ML estimates for real and hypothetical materials

At the ML-HSE06 level, monoclinic RbTl3Br6 (space group P2_1/c) shows an estimated bandgap of 2.30 eV.

At the ML-HSE06 level, rhombohedral Cu3Cr8SnSe16 (space group R3m) shows an estimated bandgap of 0.00 eV.

At the ML-HSE06 level, orthorhombic Sr8Mn5Ti3O23 (space group Pmm2) shows an estimated bandgap of 0.00 eV.

According to ML-HSE06, orthorhombic FrPH4 (space group Cmcm) has an estimated bandgap of 3.17 eV.

According to ML-HSE06, Ti2Se (space group Pnnm) has an estimated bandgap of 0.00 eV.

At the ML-HSE06 level, C10H22Cl4N2Pd (space group P21/c) shows an estimated bandgap of 3.45 eV.

According to ML-HSE06, monoclinic H24C24I3BrN8O6 (space group P2_1) has an estimated bandgap of 3.04 eV.

According to ML-HSE06, cubic K2HgGeO4 (space group P-43m) has an estimated bandgap of 2.88 eV.

According to ML-HSE06, orthorhombic In3AsSe2S (space group Pmn2_1) has an estimated bandgap of 1.15 eV.

According to ML-HSE06, monoclinic Sr2AlCoF10 (space group P2_1/c) has an estimated bandgap of 4.20 eV.

At the ML-HSE06 level, monoclinic RaGa4S7 (space group Pc) shows an estimated bandgap of 3.58 eV.

At the ML-DD-r2SCANH with spin-orbit coupling level, triclinic CsRbCeScAgS6 (space group P-1) shows an estimated bandgap of 1.72 eV.